Machine-learning estimates, not calculations

crystal, theory, remark, work of separation [J/m^2]
hexagonal NbN(10-12) deposited on orthorhombic BaZnOS(010), estimated r2SCAN+rVV10, this method failed a lab check: work of separation, 1.34